Machine-learning estimates, not calculations

With ML-predicted DFT-HSE06, we obtain for a defect pair of a Te-for-Si substitution and Cu in an interstitial position in 4H-SiC (P6$_3$mc, No. 186) (remark: shallow levels aren't counted) a trap level E$_t$ − E$_v$ (+/0) of 2.74 eV.

Calculations on a defect pair of a Ga-for-Zr substitution and a missing Zr atom in monoclinic ZrO$_2$ with ML-predicted DFT-HSE06 yield a binding energy E$_b$ ((Ga$_\text{Zr}$-V$_\text{Zr}$)$^{•}$ from Ga$_\text{Zr}^{•}$ + V$_\text{Zr}^{×}$, energy released on pairing) of 1.22 eV.